Machine-learning estimates, not calculations

Task: estimate the surrogate HSE06 result for Mo on Al's site next to a vacancy of Al in wurtzite AlN in P63mc (remark: shallow levels aren't counted).
Answer: transition level ε(+/0) measured from the VBM 1.68 eV

Task: estimate the estimated HSE06 result for the Ge<sub>Si</sub>–Ag<sub>Si</sub> complex in diamond cubic Si in #227 (remark: shallow levels aren't counted).
Answer: transition level ε(0/-) measured from the VBM 0.79 eV

Task: estimate the ML-estimated HSE06 result for the W<sub>Hf</sub>–Be<sub>Hf</sub> complex in ferroelectric orthorhombic HfO<sub>2</sub> (remark: shallow levels aren't counted).
Answer: transition level ε(3-/5-) measured from the VBM 5.4 eV

Task: estimate the estimated HSE06 result for the K<sub>i</sub>–S<sub>C</sub> complex in 3C-SiC (remark: shallow levels aren't counted).
Answer: transition level ε(3+/+) measured from the VBM 1.93 eV